Surrogate-model predictions

Q: What does estimated r²SCAN+rVV10 give for the Ti$_3$Se$_4$(10$\bar{1}$0)/LaRh(010) interface?
A: The work per unit area to separate the interface into two free surfaces is 1.24 J/m².

Q: What does estimated r²SCAN+rVV10 give for the AlTi$_4$N$_3$(0001)/BiGaO$_3$(100) interface (remark: this method failed a lab check: work of separation)?
A: The work per unit area to separate the interface into two free surfaces is 4.24 J/m².

Q: What does estimated r²SCAN+rVV10 give for the SrBi$_2$Ta$_2$O$_9$(100)/TbN(100) interface?
A: The work per unit area to separate the interface into two free surfaces is 1.56 J/m².

Q: What does estimated r²SCAN+rVV10 give for P-3m1 CaZn2P2(0001) on Pm-3m CsPbF3(100)?
A: The work per unit area to separate the interface into two free surfaces is 0.51 J/m².

Task: estimate the estimated r²SCAN+rVV10 result for SrF$_2$(110) with a Sb(0001) overlayer (remark: this method failed a lab check: a work of adhesion's change between two substrates).
Answer: reversible work per unit area to separate the interface into two free surfaces 0.22 J/m²

Q: What does estimated r²SCAN+rVV10 give for the BaAg$_5$(11$\bar{2}$1)/Ba$_3$SiO$_5$(110) interface (remark: this method failed a lab check: work of separation)?
A: The work per unit area to separate the interface into two free surfaces is 1.08 J/m².

Task: estimate the estimated r²SCAN+rVV10 result for Cmcm NiB(111) on I41/amd CaCrO4(110) (remark: this method failed a lab check: work of separation).
Answer: work per unit area to separate the interface into two free surfaces 0.9 J/m²

Q: What does estimated r²SCAN+rVV10 give for Pm-3m RuAl(100) on Pmmn Cu3Ge(001)?
A: The work per unit area to separate the interface into two free surfaces is 4.02 J/m².